Calculated results with some random noise added

ferroelectric orthorhombic HfO2, one H atom in an interstitial position immediately neighbouring a vacancy on the Hf sublattice by approximate HSE06 (remark: the host may rearrange around v_Hf–H_i(+2); a lower state of v_Hf–H_i(+2) may be missing; v_Hf(0) can rearrange into a lower defect; the host may rearrange around v_Hf(0); v_Hf can rearrange into a lower defect) => binding energy associated with v_Hf(0) + H_i(+1) + h⁺ → v_Hf–H_i(+2) 2.04 eV
monoclinic ZrO2, Sr_Zr-Y_Zr complex by approximate HSE06 (remark: the host may rearrange around Sr_Zr–Y_Zr(-1); the host may rearrange around Sr_Zr(0)) => binding energy (attraction positive) for Sr_Zr(0) + Y_Zr(-1) → Sr_Zr–Y_Zr(-1) 0.07 eV
monoclinic Ga2O3, nearest-neighbour configuration of the Li_Ga substitutional defect and substitutional Ti on the Ga site by approximate HSE06 => binding energy of the 0 complex 1.56 eV